Machine-learning estimates, not calculations

| crystal | theory | remark | result |
|---|---|---|---|
| Sn(100) deposited on BN(0001) (layered boron nitride structure) | ML-estimated r2SCAN+rVV10 | this method failed its lab check | interfacial cleavage energy 0.31 J/m² |
| orthorhombic Pd₂B(101) grown on hexagonal Mg(0001) | ML-estimated r2SCAN+rVV10 | - | work of separation (WoS) 2.69 J/m² |
| Sr(001) deposited on CaTiO₃(100) (orthorhombic perovskite type) | ML-estimated r2SCAN+rVV10 | this method failed a lab check: a work of adhesion's change between two substrates | interfacial cleavage energy 0.97 J/m² |
| tetragonal Ca₄P₂O(001) grown on SiO₂(110) [I-42d] | ML-estimated r2SCAN+rVV10 | - | work of separation (WoS) 1.91 J/m² |
| cubic HfPdSn(100) grown on cubic ZnTe(100) | ML-estimated r2SCAN+rVV10 | - | work of separation (WoS) 1.8 J/m² |
| Fd-3m LiGa(111) on R-3m RbNdS2(10-11) | ML-estimated r2SCAN+rVV10 | this method failed a lab check: work of separation | work of separation (WoS) 0.57 J/m² |
| tetragonal Hf₃Si₂(110) grown on TiO₂(101) [I4₁/amd] | ML-estimated r2SCAN+rVV10 | this method failed a lab check: work of separation | work of separation (WoS) 3.39 J/m² |
| hexagonal LaGa₂(0001) grown on cubic Ag(111) | ML-estimated r2SCAN+rVV10 | - | work of separation (WoS) 2.03 J/m² |
| Immm V3B4(110) on Cmcm SrSn(111) | ML-estimated r2SCAN+rVV10 | - | work of separation (WoS) 1.99 J/m² |
| La(111) on S-ended Ti2SC(0001) (211 MAX structure) | ML-estimated r2SCAN+rVV10 | this method has passed no lab check, and failed one on pairs that react | interfacial cleavage energy 2.85 J/m² |
| tetragonal Sn(101) grown on rhombohedral SrUO₄(01-12) | ML-estimated r2SCAN+rVV10 | this method failed a lab check: work of separation | work of separation (WoS) 0.9 J/m² |
| I4/mmm Mn2Au(001) on P3221 SiO2(01-11) | ML-estimated r2SCAN+rVV10 | this method failed a lab check: work of separation | work of separation (WoS) 2.07 J/m² |
| tetragonal HfH₂(101) grown on hexagonal ScAl₃C₃(0001) | ML-estimated r2SCAN+rVV10 | this method failed a lab check: work of separation | work of separation (WoS) 1.46 J/m² |
| cubic ScRh₃(110) grown on cubic HgF₂(110) | ML-estimated r2SCAN+rVV10 | this method failed a lab check: work of separation | work of separation (WoS) 3.3 J/m² |
| trigonal Ti₃O(10-11) grown on trigonal CaMg₂As₂(10-11) | ML-estimated r2SCAN+rVV10 | this method failed a lab check: work of separation | work of separation (WoS) 1.77 J/m² |
| hexagonal PtSb(10-10) grown on cubic Mo(100) | ML-estimated r2SCAN+rVV10 | - | work of separation (WoS) 3.13 J/m² |